Estimated by a model fitted to DFT

According to ML-predicted HSE06, interstitial Be next to the Sc_Hf substitutional defect in monoclinic HfO2 (remark: shallow levels aren't counted) has a transition level above valence band (+2/+1) of 0.06 eV.